Machine-learning estimates, not calculations

Compound  Symmetry  System  Functional  Eb (positive = bound) for Fermi level at the conduction band minimum [eV]
β-Ga2O3  C2/m  B on Ga's site next to In on Ga's site  ML-HSE06  0.16